- Mg2Ga9Pt6 [#118], (001) surface plane: an ML model of the study of adsorption in HSE06+D4 (starting from r2SCAN's structures) adsorption energy of S by HSE06+D4 -1.21 eV
- Si2B [#1], (101) surface plane: an ML model of the study of adsorption in HSE06+D4 (starting from r2SCAN's structures) adsorption energy of O by HSE06+D4 -1.58 eV
- In14MgSi [#139], (111) surface plane: an ML model of the study of adsorption in HSE06 (starting from r2SCAN's structures) adsorption energy of Cl by HSE06 -1.02 eV
- PbB2Br2 [#164], (10-14) surface plane: an ML model of the study of adsorption in HSE06+D4 (starting from r2SCAN's structures) adsorption energy of OH by HSE06+D4 0.18 eV
- In2GdAs3 [#31], (010) surface plane: ML-DFT-r2SCAN adsorption energy of S by r2SCAN -0.62 eV
- NaSc3 [Imm2], (010) surface: an ML model of the study of adsorption in HSE06 (starting from r2SCAN's structures) adsorption energy of S by HSE06 -3.77 eV
- FeCo3Ni4 [#123], (100) surface plane: an ML model of the study of adsorption in HSE06+D4 (starting from r2SCAN's structures) adsorption energy of CO by HSE06+D4 -1.98 eV
- Cu3Te [#194], (0001) surface plane: an ML model of the study of adsorption in HSE06+D4 (starting from r2SCAN's structures) adsorption energy of S by HSE06+D4 -0.33 eV
- CaCdZr2O6 [#148], (01-18) surface plane: an ML model of the study of adsorption in HSE06+D4 (starting from r2SCAN's structures) adsorption energy of OH by HSE06+D4 1.30 eV
- TaCoSi2 [#55], (100) surface plane: ML-RPBE adsorption energy of H by RPBE -0.44 eV
- SrNiBi3 [I4mm], (112) surface: ML-RPBE adsorption energy of CO by RPBE -1.24 eV
- Ti4Ir [#87], (210) surface plane: ML-RPBE adsorption energy of OH by RPBE -2.20 eV
- La7Zn2Cu2Ni7 [Cmcm], (100) surface: an ML model of the study of adsorption in HSE06+D4 (starting from r2SCAN's structures) adsorption energy of CO by HSE06+D4 -2.40 eV
- SmBO2 [#123], (001) surface plane: ML-RPBE adsorption energy of O by RPBE -0.94 eV
- TmCd2 [#191], (21-31) surface plane: ML-RPBE adsorption energy of O by RPBE -2.33 eV
- Cr2InC [#194], (10-12) surface plane: ML-RPBE adsorption energy of NH2 by RPBE -0.56 eV
- Ba6SrCa8 [R-3], (10-11) surface: ML-RPBE adsorption energy of COOH by RPBE -1.93 eV
- La2Ir2Cd [#65], (010) surface plane: ML-DFT-r2SCAN adsorption energy of OH by r2SCAN -1.62 eV
- LaSc2N3 [#71], (001) surface plane: an ML model of the study of adsorption in HSE06+D4 (starting from r2SCAN's structures) adsorption energy of H by HSE06+D4 -0.51 eV
- Ca2AgAu [#38], (111) surface plane: an ML model of the study of adsorption in HSE06 (starting from r2SCAN's structures) adsorption energy of OH by HSE06 -1.71 eV
- SrGaSn5 [#1], (100) surface plane: ML-RPBE adsorption energy of O by RPBE -0.21 eV
- BaLa2CdO5 [#140], (211) surface plane: an ML model of the study of adsorption in HSE06 (starting from r2SCAN's structures) adsorption energy of CO by HSE06 -0.77 eV
- GeV2O4 [#227], (111) surface plane: ML-RPBE adsorption energy of H by RPBE -0.52 eV
- Fe5CoGa2 [#224], (110) surface plane: an ML model of the study of adsorption in HSE06 (starting from r2SCAN's structures) adsorption energy of O by HSE06 -0.64 eV